ML-DD-RSH-CAM gives the point defect V$_{\mathrm{O}}$ in GaTaO$_4$ (C2/c, #15) (remark: further charges may be stable) a (0/−) defect level above the top of the valence band of 5.67 eV.

an ML model of the study of a defect (r2SCAN, against HSE06's band edges) predicts that the point defect Ba$_{\mathrm{Cs}}$ in Cs$_2$GeTeO$_2$ (Cmc2$_1$, #36) (remark: further charges may be stable) has an energy of formation of the defect with the Fermi energy at the gap centre, in the growth limit that favours it of 0.44 eV.

ML-r2SCAN+rVV10 with HSE06 band edges gives the point defect V$_{\mathrm{Te}}$ in BaNaBe$_3$TeF$_7$ (P4/nmm, #129) (remark: further charges may be stable) a (0/−) defect level above the top of the valence band of 3.78 eV.

ML-DFT-r2SCAN predicts that the point defect V$_{\mathrm{O}}^{×}$ in LiN$_3$·H$_2$O (P6$_3$/mcm, #193) (oxygen-rich environment) has a defect formation energy of 2.89 eV.